# Estimates from a network trained on simulations

At the ML-r²SCAN level, Sc6BiAs3S2 [C2/m] shows a permittivity at 633 nm (ε2) of 9.5.